Machine-learning estimates for possibly hypothetical materials

compound, symmetry, case, method, remark, result
Ca6PtTi5O18, "P3m1, no. 156", (0001) surface plane, ML-r2SCAN meta-GGA, -, ionization energy 5.08 eV
Fd-3m C(100) on Pmn21 Cu3AsS4(010), -, -, ML-r2SCAN+rVV10 with HSE06 band edges, -, valence-band offset (C minus Cu3AsS4) -0.88 eV
"In0.5Al0.1875Ga0.3125As/InAlAs (In content 6.25%) interface, strained to InP (001)", -, -, ML-HSE06 + SOC, this method failed a lab check, conduction-band offset (In0.0625Al0.9375As minus In0.5Al0.1875Ga0.3125As) 0.49 eV
Ti0.8Si0.2O1.2–monolayer WSe2 interface, -, -, ML-r2SCAN with hybrid band edges, a learned potential made the glass; this method failed a lab check, conduction band offset (barrier for electrons) 0.50 eV
GdHS, "P-6m2, no. 187", -, ML-r2SCAN meta-GGA, without LO-TO splitting, highest-frequency Γ mode without LO–TO splitting 1030 cm^-1
a-Nb0.34As0.25Te0.41, -, -, ML-r2SCAN+rVV10, a learned potential made the glass, dens. 5.93 g/cm3
Ba0.5Pb0.5TiO3/Sr0.5Pb0.5SnO3 on PbZr0.5Ti0.5O3(001), -, -, an ML model of a dielectric-dependent hybrid + SOC, this method failed a lab check, valence-band offset (Ba0.5Pb0.5TiO3 minus Sr0.5Pb0.5SnO3) 0.34 eV
Ti2AlB2, "P-6m2, no. 187", (0001) surface plane, ML-r2SCAN meta-GGA, -, γ_surf 2.19 J m⁻²
amorphous As63Sc37 oxide, -, -, ML-r2SCAN meta-GGA, a learned potential made the glass, formation energy -2.47 eV/atom
AlZrMn4, "F-43m, no. 216", -, ML-r2SCAN meta-GGA, -, plasma energy ħω_p 2.04 eV
BaAs2O6, "P-31m, no. 162", -, ML-r2SCAN meta-GGA, -, shear modulus G 56 GPa
Fr3ReO5, "P21, no. 4", (10-1) surface plane, ML-r2SCAN meta-GGA, -, ionization energy 3.71 eV